Surrogate-model predictions

Calculations on ε-Cu15Si4(110) on top of cubic Ir(110) with estimated r2SCAN+rVV10 yield a W_sep of 4.69 J m-2. With estimated r2SCAN+rVV10, we obtain for tetragonal CuGaS2(101) on top of orthorhombic AlInN2(100) [wurtzite (11-20)] a W_sep of 1.31 J m-2. Calculations on Pm-3m CuAu3(111) on C2/m Pt3Si(11-1) with estimated r2SCAN+rVV10 yield a W_sep of 2.76 J m-2. With estimated r2SCAN+rVV10, we obtain for fcc Ag(100) on top of monoclinic Nb2Se(001) a W_sep of 1.3 J m-2.